Q: What does ML-r²SCAN+rVV10 give for a film of Ta(110) on NaCl(110) (remark: this method failed a lab check)?
A: The work of separation is 0.7 J m⁻².

Q: What does ML-r²SCAN+rVV10 give for a film of Cu(001) on SrO(001) (remark: this method failed a lab check)?
A: The work of separation is 0.9 J m⁻².

Task: estimate the ML-r²SCAN+rVV10 result for a film of Pb(111) on Mo-terminated Mo3Si(110) (remark: this method failed a lab check).
Answer: work of separation 2.4 J m⁻²

Task: estimate the ML-r²SCAN+rVV10 result for a film of W(110) on BiOCl(001) (remark: this method failed a lab check).
Answer: work of separation 0.7 J m⁻²

Task: estimate the ML-r²SCAN+rVV10 result for a film of AgMg(110) on LiF(110) (remark: this method failed a lab check).
Answer: work of separation 0.6 J m⁻²

Q: What does ML-r²SCAN+rVV10 give for a film of Pd(001) on diamond-structured C(001) (remark: this method failed a lab check)?
A: The work of separation is 3.6 J m⁻².

Task: estimate the ML-r²SCAN+rVV10 result for Co(0001) on TiO2(110) (rutile structure) (remark: this method failed a lab check).
Answer: work of separation 1.4 J m⁻²

Task: estimate the ML-r²SCAN+rVV10 result for a film of TiN(001) on Li3PO4(110) (remark: this method failed a lab check).
Answer: work of separation 0.7 J m⁻²